## C10H9FN2O4 [P-1], at 300 K
ML-r2SCAN+rVV10 results
monoisotopic lattice thermal conductivity: 1.65 W/m-K

## Mg3Zr3CdNi15As6 [P4/mmm], (114) surface
ML-RPBE results
ΔE_ads(HCOO) at the RPBE level: -2.16 eV

## NaHoTaAgRuF14 [I-4]
ML-r2SCAN meta-GGA results
remark: 4f levels left out
estimated bandgap energy: 0.88 eV

## VCo15Ge4(115) surface [P4/mmm]
an ML model of the study of adsorption in HSE06+D4 (starting from r2SCAN's structures) results
adsorption energy ΔE_N calculated with HSE06+D4: -1.25 eV

## BiNi2InO6 [R3]
ML-r2SCAN+rVV10 results
estimated bandgap energy: 0.29 eV

## Al(100) contact to 1L-MoSi2N4
ML-r2SCAN+rVV10 with HSE06 band edges results
remark: this method failed a lab check
electron barrier height: 0.65 eV

## InGa2AlO6 [C2/c], interstitial Be
an ML model of the study of a defect (r2SCAN, against HSE06's band edges) results
remark: further charges may be stable
defect formation energy at mid-gap under the most favorable growth conditions: 0.09 eV

## junction between In0.0625Al0.1875Ga0.75N and Mg0.1875Cd0.25Hg0.5625O, coherently strained to (0001)-oriented AlN
ML-HSE06 + spin-orbit coupling results
remark: this method failed a lab check
valence band step from Mg0.1875Cd0.25Hg0.5625O to In0.0625Al0.1875Ga0.75N: -0.35 eV

## CuSn3Bi2Pt6 [C2221]
ML-r2SCAN meta-GGA results
ω_p: 4.29 eV

## junction between Al0.4375Ga0.5625P0.8125Sb0.1875 and In0.1875Al0.8125P, coherently strained to (001)-oriented GaAs
ML-HSE06 + spin-orbit coupling results
remark: this method failed a lab check
conduction band step from Al0.4375Ga0.5625P0.8125Sb0.1875 to In0.1875Al0.8125P: -0.22 eV

## PtZn4(110) surface [I4/m]
ML-DFT (PBEsol) results
vacuum work function: 3.91 eV

## amorphous Hf59Al27Si9La5 oxide
ML-r2SCAN with HSE06's shift results
remark: a learned potential made the glass; this method failed a lab check
estimated Tauc gap: 5.74 eV

## amorphous Ba59Zn28Te13 oxide
ML-r2SCAN+rVV10 results
remark: a learned potential made the glass
elastic modulus: 43.5 GPa

## amorphous Al63Sr28Ti9 oxide
ML-r2SCAN meta-GGA results
remark: a learned potential made the glass
total dielectric constant (electronic + ionic): 10.2

## ruthenium metal [P63/mmc], dilute Li impurity
ML-r2SCAN meta-GGA results
solution energy E_sol (elemental solute reference): 1.13 eV

## Zr(0001) on Y2Si2O7(110) (thortveitite structure)
ML-r2SCAN+rVV10 with HSE06 band edges results
electron barrier height: 1.61 eV

## amorphous Co52B29Si19 oxide
ML-r2SCAN+rVV10 results
remark: a learned potential made the glass
elastic modulus: 65 GPa

## monolayer GaTe on Bi(0001)
ML-r2SCAN+rVV10 results
unrelaxed work of separation W_sep: 0.23 J/m^2

## AgMg(110) deposited on ZnF2(110)
ML-r2SCAN+rVV10 with HSE06 band edges results
electron barrier height: 0.78 eV

## junction between β-Al0.5Ga1.5O3 and β-Al1.25In0.25Ga0.5O3, coherently strained to (001)-oriented β-AlGaO3
an ML model of a dielectric-dependent hybrid + spin-orbit coupling results
remark: this method failed a lab check
valence band step from β-Al1.25In0.25Ga0.5O3 to β-Al0.5Ga1.5O3: 0.17 eV

## BaSrZn2Ge2 [P-3m1]
ML-r2SCAN meta-GGA results
bulk resistivity at room temperature: 74 micro-ohm cm

## MgTe3O4 [P4/mnc]
ML-r2SCAN+U results
shear modulus of elasticity: 29.5 GPa

## ZrAuGe2 [P4/nmm]
ML-r2SCAN meta-GGA results
bulk resistivity at room temperature: 30.1 micro-ohm cm

## platinum(IV) oxide [Pnnm], Se incorporated on the O sublattice
ML-r2SCAN with HSE06 band edges results
remark: further charges may be stable
transition level ε(+1/0) measured from the VBM: 0.54 eV